Zn6FeCuPt24 in P4/mmm by ML-r2SCAN => ωp 4.8 eV
chromium ditelluride in P3 by ML-r²SCAN+rVV10 => ωp 2.7 eV
Sr5BeGa2 in I4/mcm by ML-r2SCAN => ωp 1.9 eV
Ba₉GaAuI₈ in I4/mmm by ML-r²SCAN+rVV10 => ωp 1.3 eV
LaNi6Zn6 in Immm by ML-r2SCAN => ωp 3.6 eV
In₂Ca₅Pt₂ in C2/m by ML-r2SCAN => ωp 2.7 eV
Ti₃InMo₅Ru₆ in P3m1 by ML-r2SCAN => ωp 3.0 eV
V8CN2 in C2/m by ML-r2SCAN => ωp 3.1 eV
SrAgZnSn2 in I-4m2 by ML-r2SCAN => ωp 4.5 eV
La₆RhSn₂ in P6̄2m by ML-r2SCAN => ωp 1.9 eV
Hg₆BiO₈ in Fm3̄m by ML-r2SCAN => ωp 2.2 eV
Mg₅Pd₆Mn in Immm by ML-r2SCAN => ωp 5.2 eV